Learned estimates of DFT results for real and hypothetical materials

ML-DFT-r2SCAN run on Mn₂Ni (space group Cmcm, no. 63) finished: universal anisotropy index = 1.5
ML-DFT-r2SCAN run on ClNpO₅ (space group Pna2₁, no. 33) finished: universal anisotropy index = 3
ML-r²SCAN+rVV10 run on CdHgS₂ (space group Pnma, no. 62) finished: universal anisotropy index = 0.9
ML-DFT-r2SCAN run on Mg₁₅Rh (space group P6̄m2, no. 187) finished: universal anisotropy index = 0.23
ML-DFT-r2SCAN run on NbO₆ScSn (space group P4₂nm, no. 102) finished: universal anisotropy index = 1.3
ML-DFT-r2SCAN run on CuMg₂Pd (space group P4/mmm, no. 123) finished: universal anisotropy index = 4
ML-DFT-r2SCAN run on BaNiAs6 (space group P4/mmm) finished: universal anisotropy index = 0.3
ML-DFT-r2SCAN run on Al₃Cu₂Ge₆Ti₃ (space group P6₃/mmc, no. 194) finished: universal anisotropy index = 0.20
ML-DFT-r2SCAN run on In₃O₄ (space group Fd3̄m, no. 227) finished: universal anisotropy index = 0.3
ML-r²SCAN+rVV10 run on Bi₇Ga₂₁Se₄₆Sn₂U (space group C2/c, no. 15) finished: universal anisotropy index = 0.9
ML-DFT-r2SCAN run on C₇IrMg₂O₃Zn₂ (space group P1̄, no. 2) finished: universal anisotropy index = 5
ML-DFT-r2SCAN run on Al₄Pt₂Sr₃ (space group C2/m, no. 12) finished: universal anisotropy index = 1.1
ML-DFT-r2SCAN run on CaMn₄Si₄Sr₃ (space group P4mm, no. 99) finished: universal anisotropy index = 0.5
ML-DFT-r2SCAN run on MnPtW (space group Imma, no. 74) finished: universal anisotropy index = 0.25
ML-DFT-r2SCAN run on Al₄Ga₄Sc (space group I4/mmm, no. 139) finished: universal anisotropy index = 0.7
ML-DFT-r2SCAN run on Ca₅O₂Ru₃Sc₃ (space group R3̄m, no. 166) finished: universal anisotropy index = 1.1